Estimates, from a fitted model

# ML-estimated static dielectric constant; ML-estimated highest optical phonon frequency [meV]; ML-estimated E_g [eV]; ML-estimated average volume per atom [Å³ per atom]
Ba$_{0.098}$La$_{0.882}$FeO$_3$, 30 81.4 2.28 12.3
NaRh(SeO$_4$)$_2$, 7.5 114 2.34 13.1
Mg2B2S5, 7.9 123 3.82 18.2
Ca2Bi2O2Te3, 50 60.4 0.78 26
SbO$_2$Cl, 9 95.6 3.13 17.3
Ba$_{0.4}$Sr$_{1.6}$ZnSi$_2$O$_7$, 9 126 6.15 13.9
KC$_4$O$_3$N$_2$H$_4$Cl, 4.5 367 3.73 12.3
zirconium(IV) bromide, 6.0 35.6 3.69 33
Pr$_2$MnCdO$_6$, 21 79.5 1.97 12.6
orthorhombic BiTiTaO$_6$ (Pnma), 110 115 3.13 12.9
Fe$_{0.38}$Sb$_{1.62}$O$_4$, 13 101 2.17 12.1
YH3SiSO7, 7.4 306 7.16 10.3
monoclinic K$_2$CTeO$_6$ (P2$_1$/c), 8 172 3.98 14.2
Ca0.3Sr0.7MnO3, 40 87.4 1.69 11.2
Tb$_3$Rb$_3$Ta$_{10}$O$_{31}$, 35 113 3.97 13.4
Si$_2$Ca$_2$In$_2$O$_9$, 12 119 5.08 12.2